Machine-learning estimates, not calculations

surrogate HSE06 predicts that the Hf_{Al}-I_{O} associate in θ-aluminum(III) oxide (remark: shallow levels aren't counted) has a transition level above valence band (+2/+1) of 4.71 eV. estimated r²SCAN gives nickel hopping between interstitial positions in hafnium(IV) oxide (HfO₂) (Pca2₁) (polar orthorhombic, charge state +1) a migration barrier of 1.7 eV. ML-estimated HSE06 predicts that the Al_{C}-Te_{C} associate in 3C-carborundum has a binding energy (positive if they attract) (Al_C(-1) + Te_C(+2) → Al_C–Te_C(+1)) of 0.85 eV.